Q: What does ML-DFT (r2SCAN) give for the (100) surface of ZrNi4Cu (F-43m)?
A: The WF is 4.7 eV.

Q: What does ML-DFT (r2SCAN) give for the La–Np antisite pair in La1 N3 Np1 (No. 167) (charge: 0)?
A: The ΔE for site exchange of a nearby atom pair is 4.1 eV.

Task: estimate the ML-DFT (r2SCAN) result for Be15 Ca3 K3 Li3 P14 (No. 48).
Answer: formation energy from the elements -0.7 eV atom⁻¹

Task: estimate the ML-r2SCAN with HSE06 band edges result for substitutional tellurium on the antimony site in half-Heusler YPtSb (under the most favorable growth conditions for the defect) (remark: further charges may be stable).
Answer: defect formation enthalpy with the Fermi energy at midgap 0.8 eV

Task: estimate the ML-r2SCAN+rVV10 result for O2 Se3 Sn5 Y10 (No. 187).
Answer: bulk elastic modulus 77 GPa

Task: estimate the ML-r2SCAN+rVV10 with HSE06 band edges result for orthorhombic SrZrO$_{3}$ (001) on top of cubic SrO (100).
Answer: ΔE$_{v}$ (SrZrO$_{3}$ relative to SrO) -0.7 eV

Q: What does ML-r2SCAN+rVV10 give for CuAlSiSe4 (I-4)?
A: The directionally averaged lattice thermal conductivity κ$_{l}$ at 300 K for a monoisotopic composition (Peierls–Boltzmann equation, r2SCAN) is 7 W m⁻¹ K⁻¹.

Q: What does ML-HSE06 with spin–orbit coupling give for the ZnCdSe (37.5% Zn)/In$_{0.75}$Al$_{0.25}$As$_{0.5}$P$_{0.5}$ heterojunction (substrate: InP(001)) (remark: this method failed a lab check)?
A: The ΔE$_{v}$ (Zn$_{0.375}$Cd$_{0.625}$Se relative to In$_{0.75}$Al$_{0.25}$As$_{0.5}$P$_{0.5}$) is -0.5 eV.

Q: What does ML-DFT (r2SCAN) give for a neutral potassium monovacancy in Co4 Ga5 K1 (No. 129) (K-rich conditions)?
A: The formation energy E$_{f}$ is 0.8 eV.

Q: What does ML-r2SCAN with hybrid band edges give for an a-Y$_{0.7}$Ti$_{0.3}$O$_{1.41}$As$_{0.16}$ gate dielectric on 4H-SiC (remark: a learned potential made the glass; this method failed a lab check)?
A: The conduction band discontinuity (Y$_{0.7}$Ti$_{0.3}$O$_{1.41}$As$_{0.16}$ minus 4H-SiC) is -0.1 eV.

Task: estimate the ML-r2SCAN+rVV10 result for Dy2 K2 Se6 U1 (No. 59).
Answer: hole effective mass 7 m0

Task: estimate the ML-hybrid DFT (HSE06) result for Li16 O18 Pd3 Rh1 Sr2 (No. 1).
Answer: optical dielectric constant 4.3

Q: What does ML-DFT (r2SCAN) give for Li2Pd3PtO8 (P-1)?
A: The hole effective mass is 3.1 m0.

Q: What does ML-r2SCAN with HSE06 band edges give for substitutional manganese on the copper site in Cu2 Ge1 Mg1 S3 Te1 (No. 8) (under the most favorable growth conditions for the defect) (remark: further charges may be stable)?
A: The defect formation enthalpy with the Fermi energy at midgap is 0.6 eV.

Task: estimate the ML-r2SCAN with HSE06 band edges result for an yttrium monovacancy in Ag1 O8 W2 Y1 (No. 13) (under the most favorable growth conditions for the defect) (remark: further charges may be stable).
Answer: defect formation enthalpy with the Fermi energy at midgap 1.4 eV

Q: What does ML-DFT (r2SCAN) give for a film of MoPb on a-HfSiO$_{4}$, interfacial oxygen 7 nm⁻² (remark: a learned potential made the glass; this method failed a lab check)?
A: The effective work function of the metal on the dielectric is 4.8 eV.

Task: estimate the ML-hybrid DFT (HSE06) result for substitutional promethium on the cadmium site in As1 Cd1 P1 Si1 (No. 24) (remark: further charges may be stable; 4f levels left out).
Answer: donor level (+1/0) above E$_{v}$ 1.7 eV

Q: What does ML-DFT (r2SCAN) give for Ga2 Hf1 La2(20$\bar{1}$) (No. 12)?
A: The WF is 2.7 eV.

Q: What does ML-DFT (r2SCAN) give for a film of crystalline ReC on a-HfSiO$_{4}$ (remark: a learned potential made the glass)?
A: The unrelaxed work of adhesion is 0.8 J/m2.

Q: What does ML-DFT (r2SCAN) give for a film of YV on a-SiO$_{2}$ (remark: a learned potential made the glass)?
A: The unrelaxed work of adhesion is 3.0 J/m2.

Task: estimate the ML-HSE06 with spin–orbit coupling result for the Ge/Ge heterojunction (substrate: Si$_{0.5}$Ge$_{0.5}$(001)) (remark: this method failed a lab check).
Answer: ΔE$_{v}$ (first layer relative to the second layer) 0.0 eV

Q: What does ML-DFT (r2SCAN) give for the (110) surface of Y2NiAl (Fm-3m)?
A: The WF is 3.4 eV.

Task: estimate the ML-r2SCAN+rVV10 result for Hf1 Pb2 Pt2 Zr1 (No. 216).
Answer: estimated band gap 0.8 eV

Q: What does ML-DFT (r2SCAN) give for AlNi6Ti5 (Cmmm)?
A: The bulk elastic modulus is 173 GPa.

Task: estimate the ML-r2SCAN+rVV10 result for a neutral neodymium monovacancy in Ge1 Nd4 Sn2 Sr1 Te10 (No. 164) (Nd-rich conditions).
Answer: formation energy E$_{f}$ 5.5 eV

Task: estimate the ML-r2SCAN+rVV10 result for a neutral Te vacancy in Fe4TeSe3 (R3m) (Te-rich).
Answer: formation energy E$_{f}$ 2.4 eV

Q: What does ML-r2SCAN with hybrid band edges give for an a-Tm$_{0.7}$Sc$_{0.3}$O$_{0.91}$N$_{0.39}$ gate dielectric on GaN (remark: a learned potential made the glass; this method failed a lab check; 4f levels left out)?
A: The conduction band discontinuity (Tm$_{0.7}$Sc$_{0.3}$O$_{0.91}$N$_{0.39}$ minus GaN) is 1.0 eV.

Task: estimate the ML model of the study of a defect (r2SCAN, against HSE06's band edges) result for substitutional arsenic on the sulfur site in Mg2 S3 Zn1 (No. 9) (remark: further charges may be stable).
Answer: E$_{f}$(defect) at E$_{F}$ = (E$_{V}$ + E$_{C}$)/2 for the most favorable chemical potentials 1.4 eV

Q: What does ML-DFT (r2SCAN) give for Tl dissolved in Al at 800 K?
A: The segregation free energy at grain boundaries (ΔF$_{seg}$) is -0.7 eV.

Q: What does ML-r2SCAN+rVV10 give for monolayer GaTe on ZrSiSe?
A: The rigid work of separation is 0.3 J/m2.

Task: estimate the ML-r2SCAN+rVV10 result for As1 Se2 Te1(001) (No. 15).
Answer: E$_{vac}$ − E$_{VBM}$ 5.3 eV

Q: What does an ML model of a dielectric-dependent hybrid with spin–orbit coupling give for the β-(Al$_{0.75}$Ga$_{0.25}$)$_{2}$O$_{3}$/β-(Al$_{0.625}$Ga$_{0.375}$)$_{2}$O$_{3}$ heterojunction (substrate: β-Al$_{0.25}$Ga$_{1.75}$O$_{3}$(010)) (remark: this method failed a lab check)?
A: The ΔE$_{v}$ (β-Al$_{1.5}$Ga$_{0.5}$O$_{3}$ relative to β-Al$_{1.25}$Ga$_{0.75}$O$_{3}$) is -0.1 eV.